* CoIrTa (P6_3/mmc): ML-DFT-r2SCAN optical absorption per unit volume of a small spherical particle in water between 700 and 1350 nm 3.20 μm²/μm³
* BaCa5Bi2As5 (R3): ML-r2SCAN+rVV10 optical absorption per unit volume of a small spherical particle in water between 700 and 1350 nm 4.05 μm²/μm³
* Ho16Zn3In4Ir (F-43m): ML-DFT-r2SCAN optical absorption per unit volume of a small spherical particle in water between 700 and 1350 nm 5.20 μm²/μm³
* Ba2Ge4In3Mg (P-4m2): ML-DFT-r2SCAN optical absorption per unit volume of a small spherical particle in water between 700 and 1350 nm 5.71 μm²/μm³
* Sr7Y30ScNb7Rh (Pm): ML-DFT-r2SCAN optical absorption per unit volume of a small spherical particle in water between 700 and 1350 nm 5.65 μm²/μm³
* Al4CsGe2W2 (C2): ML-DFT-r2SCAN optical absorption per unit volume of a small spherical particle in water between 700 and 1350 nm 5.31 μm²/μm³
* MoRuSn6 (I4/mmm): ML-DFT-r2SCAN optical absorption per unit volume of a small spherical particle in water between 700 and 1350 nm 3.17 μm²/μm³
* CdCu2Ti (P4/nmm): ML-DFT-r2SCAN optical absorption per unit volume of a small spherical particle in water between 700 and 1350 nm 5.51 μm²/μm³
* Mg3Pd2Pt8Sr5 (C2/m): ML-DFT-r2SCAN optical absorption per unit volume of a small spherical particle in water between 700 and 1350 nm 6.05 μm²/μm³
* Co3CrSc2 (R-3m): ML-DFT-r2SCAN optical absorption per unit volume of a small spherical particle in water between 700 and 1350 nm 3.81 μm²/μm³
* Ag13Ni4Pd3 (Pm-3n): ML-DFT-r2SCAN optical absorption per unit volume of a small spherical particle in water between 700 and 1350 nm 4.84 μm²/μm³
* La2Ru3SiSn4 (P-4m2): ML-DFT-r2SCAN optical absorption per unit volume of a small spherical particle in water between 700 and 1350 nm 6.74 μm²/μm³